Values estimated by a neural network for real and hypothetical materials:

Ni$_3$Bi$_4$O$_6$F$_6$(110) surface (space group I$\bar{4}$3m, #217), from the bulk band edges
functional: ML-HSE
E$_{vac}$ − E$_{VBM}$: 6.78 eV

junction between Ba$_x$Pb$_{1-x}$HfO$_3$ (x = 0.5) and LaSc$_x$Lu$_{1-x}$O$_3$ (x = 0.75), (001) orientation, at the in-plane lattice constant of CaZr$_{0.75}$Ti$_{0.25}$O$_3$
functional: an ML model of a dielectric-dependent hybrid with spin–orbit coupling
remark: this method failed a lab check
CBO (LaSc$_{0.75}$Lu$_{0.25}$O$_3$ − Ba$_{0.5}$Pb$_{0.5}$HfO$_3$): 2.18 eV

amorphous Ge$_{31}$As$_{30}$Se$_{39}$
functional: ML-r2SCAN+rVV10
remark: a learned potential made the glass
energy of formation: -0.06 eV atom⁻¹

Ti$_3$NbV$_4$Co$_4$O$_{24}$ (space group C2, #5)
functional: ML-r2SCAN+U
hole effective mass: 11.5 m₀

U$_2$OsIn$_3$ (space group Pbcn, #60)
functional: ML-r²SCAN
bulk modulus: 91 GPa

SrFe2V2O8 (space group I41cd)
functional: ML-r2SCAN+U and HSE06
optical dielectric constant: 4.47

copper(I) ferrite (CuFeO$_2$) (space group R$\bar{3}$m, #166)
functional: ML-r²SCAN
remark: without LO-TO splitting
top zone-centre optical mode: 696 cm-1

fresnoite (Ba$_2$TiSi$_2$O$_8$)
functional: ML-r²SCAN
low-frequency dielectric constant: 12.3

Ti2Al2IrRu2 (space group P4/m), (110) surface
functional: ML-r²SCAN
surface energy: 2.62 J/m2

Sr(111) on Ti-terminated PbTiO$_3$(100) (tetragonal perovskite structure)
functional: ML-r2SCAN+rVV10
remark: this method failed a lab check
work of separation: 1.89 J/m2

ordered NaTa$_{0.5}$Nb$_{0.5}$O$_3$ (space group R3, #146)
functional: ML-r²SCAN
modulus of rigidity (G): 53 GPa

AuMn4S8 (space group F-43m)
functional: ML-r²SCAN
modulus of rigidity (G): 21.9 GPa

junction between ZnSe and In$_{0.375}$Ga$_{0.625}$As$_{0.25}$P$_{0.75}$, (110) orientation, at the in-plane lattice constant of GaAs
functional: ML-HSE06 with spin–orbit coupling
remark: this method failed a lab check
CBO (In$_{0.375}$Ga$_{0.625}$As$_{0.25}$P$_{0.75}$ − ZnSe): 0.00 eV

SiGe(110)–NbH$_2$ interface
functional: ML-r2SCAN with HSE06 band edges
remark: this method failed a lab check
electron Schottky barrier: 0.58 eV

InGa/a-Al$_2$O$_3$
functional: ML-r²SCAN
remark: a learned potential made the glass; this method failed a lab check
effective work function: 3.94 eV

bilayer ThNBr
functional: ML-r2SCAN+rVV10
remark: this method failed a lab check
work of separation: 0.368 J/m2